Machine-learning estimates, not calculations

1. Ir (111)–S-terminated Ti<sub>2</sub>SC (0001) (211 MAX type) interface: ML-estimated r²SCAN+rVV10 (remark: this method has passed no lab check, and failed one on pairs that react) work of separation 1.9 J/m²
2. P-3m1 Ta<sub>2</sub>C (10-10)/I4/m Ti<sub>5</sub>Te<sub>4</sub> (110) interface: ML-estimated r²SCAN+rVV10 work of separation 2.1 J/m²
3. P6<sub>3</sub>/mmc PtSn (10-10)/P-3m1 HfS<sub>2</sub> (0001) interface: ML-estimated r²SCAN+rVV10 (remark: this method failed a lab check: work of separation) work of separation 0.4 J/m²
4. R-3m Y<sub>2</sub>C (0001)/Pm-3m TiTc (100) interface: ML-estimated r²SCAN+rVV10 work of separation 3.2 J/m²